Estimated by a model fitted to DFT

## boron nitride (#216), pair made of a phosphorus dopant on a nitrogen site and the copper interstitial
ML-estimated HSE06 results
association energy (energy released on pairing) for Fermi energy at the conduction band edge: 0.86 eV

## 2H-tungsten diselenide, pair made of a sodium dopant on a tungsten site and a niobium dopant on a tungsten site
ML-estimated HSE06 results
remark: shallow levels aren't counted
(2−/3−) charge transition level below the CBM: 0.23 eV

## zinc-blende SiGe (#216), pair made of an indium dopant on a silicon site and a magnesium dopant on a silicon site, an ordered alloy
ML-estimated HSE06 results
remark: shallow levels aren't counted
(0/−) charge transition level above the VBM: 0.11 eV

## rutile stannic oxide, pair made of a gallium dopant on an oxygen site and the sodium interstitial
estimated HSE06 results
remark: shallow levels aren't counted
(2+/+) charge transition level above the VBM: 1.83 eV

## bixbyite scandium(III) oxide, V_Sc-mediated Mn_Sc diffusion, net charge -4
ML-HSE06 results
migration barrier: 2.37 eV

## HfZrO4 (Pc), Sc on Hf's site next to a vacancy of Zr, an ordered alloy
ML-estimated HSE06 results
association energy (energy released on pairing) for Sc_Hf′ + V_Zr′′ ⇌ (Sc_Hf–V_Zr)′′′: -0.01 eV

## alpha-stannous oxide (#129), pair made of an arsenic dopant on an oxygen site and a lutetium dopant on a tin site
surrogate HSE06 results
remark: shallow levels aren't counted
(+/0) charge transition level above the VBM: 0.17 eV

## alpha-quartz silicon dioxide (#154), pair made of a magnesium dopant on a silicon site and a phosphorus dopant on an oxygen site
estimated HSE06 results
remark: shallow levels aren't counted
(−/2−) charge transition level above the VBM: 5.56 eV

## IGZO (#10), pair made of a tellurium dopant on an oxygen site and the fluorine interstitial, an ordered alloy
ML-predicted HSE06 results
association energy (energy released on pairing) for Fermi energy at the conduction band edge: 0.59 eV

## zinc-blende gallium(III) phosphide, pair made of a beryllium dopant on a gallium site and a magnesium dopant on a gallium site
ML-HSE06 results
association energy (energy released on pairing) for Be_Ga′ + Mg_Ga′ ⇌ (Be_Ga–Mg_Ga)′′: -0.32 eV

## zinc-blende indium(III) phosphide (#216), pair made of a silicon dopant on an indium site and a tungsten dopant on an indium site
ML-estimated HSE06 results
association energy (energy released on pairing) for neutral pair from neutral constituents: 0.06 eV

## beta-silicon nitride, pair made of a tin dopant on a silicon site and the manganese interstitial
ML-estimated HSE06 results
association energy (energy released on pairing) for Fermi energy at the conduction band edge: 0.01 eV

## zinc-blende gallium(III) arsenide, diffusion of interstitial sulfur, doubly positive
ML-estimated HSE06 results
migration barrier: 1.15 eV

## cubic BAs (F-43m), Al on B's site next to a vacancy of As
ML-HSE06 results
remark: shallow levels aren't counted
(+/0) charge transition level above the VBM: 0.6 eV

## hafnium dioxide (#29), pair made of a niobium dopant on a hafnium site and the fluorine interstitial
ML-estimated HSE06 results
association energy (energy released on pairing) for Fermi level at the host's own trapped hole's level: -0.12 eV

## 4H-silicon carbide, diffusion of interstitial manganese, triply positive
ML-predicted r2SCAN results
migration barrier: 2.88 eV

## zinc-blende gallium antimonide (#216), pair made of a manganese dopant on a gallium site and a sodium dopant on a gallium site
ML-predicted HSE06 results
association energy (energy released on pairing) for Mn_Ga^× + Na_Ga′′ ⇌ (Mn_Ga–Na_Ga)′′: 0.05 eV

## silicon-I, pair made of platinum at a substitutional site and a silicon interstitial
surrogate HSE06 results
association energy (energy released on pairing) for Pt_Si^× + Si_i^• ⇌ (Pt_Si–Si_i)^•: 2.32 eV

## hafnium orthosilicate (#141), pair made of a sodium dopant on a silicon site and a zirconium dopant on a hafnium site
surrogate HSE06 results
remark: shallow levels aren't counted
(−/2−) charge transition level above the VBM: 2.43 eV

## monoclinic zirconium oxide, pair made of a calcium dopant on a zirconium site and the copper interstitial
ML-HSE06 results
association energy (energy released on pairing) for Fermi energy at mid-gap: 0.98 eV

## bixbyite indium sesquioxide (#206), pair made of an arsenic dopant on an oxygen site and a tin dopant on an indium site
ML-predicted HSE06 results
association energy (energy released on pairing) for As_O^• + Sn_In^• ⇌ (As_O–Sn_In)^••: -0.15 eV

## rhombohedral LaAlO3 (R-3c), Sn on Al's site next to interstitial K
estimated HSE06 results
association energy (energy released on pairing) for Fermi energy at mid-gap: -0.09 eV

## La2O3 (P-3m1), Zr migration by the interstitial mechanism, hexagonal, charge +2
ML-estimated r2SCAN results
migration barrier: 1.7 eV

## MgO (Fm-3m), F on O's site next to Sn on Mg's site
ML-HSE06 results
association energy (energy released on pairing) for F_O^• + Sn_Mg′ ⇌ (F_O–Sn_Mg)^×: 1.09 eV

## wurtzite gallium(III) nitride, pair made of an yttrium dopant on a gallium site and an yttrium dopant on a gallium site
estimated HSE06 results
association energy (energy released on pairing) for Y_Ga^× + Y_Ga^× ⇌ (Y_Ga–Y_Ga)^×: -0.11 eV

## rutile germanium oxide, pair made of a chlorine dopant on an oxygen site and a phosphorus dopant on a germanium site
ML-HSE06 results
association energy (energy released on pairing) for Fermi energy at the valence band edge: -0.45 eV

## sphalerite-type cadmium telluride, pair made of a boron dopant on a cadmium site and a zinc dopant on a cadmium site
ML-HSE06 results
association energy (energy released on pairing) for B_Cd^• + Zn_Cd^× ⇌ (B_Cd–Zn_Cd)^•: 0.05 eV

## zinc-blende ZnSe, pair made of a rhenium dopant on a zinc site and a zinc monovacancy
ML-estimated HSE06 results
association energy (energy released on pairing) for Fermi energy at the conduction band edge: 0.12 eV

## wurtzite zinc(II) oxide, diffusion of interstitial silicon, doubly positive
ML-r2SCAN results
migration barrier: 0.93 eV

## w-aluminum nitride, pair made of a lithium dopant on an aluminum site and the lithium interstitial
ML-HSE06 results
association energy (energy released on pairing) for Fermi energy at the conduction band edge: 1.85 eV

## β-Ga2O3 (C2/m), C on O's site next to interstitial Co
estimated HSE06 results
association energy (energy released on pairing) for C_O^× + Co_i^• ⇌ (C_O–Co_i)^•: 0.61 eV

## zinc-blende ZnS, pair made of a lithium dopant on a zinc site and an oxygen dopant on a sulfur site
ML-estimated HSE06 results
association energy (energy released on pairing) for Li_Zn′ + O_S^× ⇌ (Li_Zn–O_S)′: 0.49 eV